According to ML-DD-RSH-CAM, bromine replacing oxygen (Br<sub>O</sub>) in Sr<sub>5</sub>Ta<sub>4</sub>O<sub>15</sub> in P-3m1 (remark: further charges may be stable) has a (+/0) defect level above the top of the valence band of 5.2 eV.
According to ML-r2SCAN, SrSiN<sub>2</sub> in P2<sub>1</sub>/c (300 K) has a monoisotopic lattice thermal conductivity of 4 W m⁻¹ K⁻¹.
According to ML-r2SCAN, the (12-30) surface of Ti6Be2Nb4N11 in P63/m has a work function of 3.5 eV.
At the ML-RPBE level, the (001) surface of Ti6Ir5Au2 in Pmmm shows a nitrogen adsorption energy calculated with the RPBE functional of 0.6 eV.
At the ML model of a learned potential level, amorphous As30Ge11Te10Se49 shows a density ρ of 4.3 g/cc.
According to ML-r2SCAN, Mn<sub>2</sub>Cr<sub>4</sub>GaSi in R-3m has a formation energy of -0.1 eV per atom.
At the ML-r2SCAN level, crystalline Pt<sub>3</sub>Y on an a-HfO<sub>2</sub> substrate, with 2 interfacial O atoms per nm² (remark: a learned potential made the glass; this method failed a lab check) shows a gate electrode EWF of 4.8 eV.
According to ML-r2SCAN+D3, a-Te<sub>49</sub>Sb<sub>18</sub>Se<sub>18</sub>Ga<sub>15</sub> (remark: a learned potential made the glass) has a predicted band gap (tail states excluded) of 1.1 eV.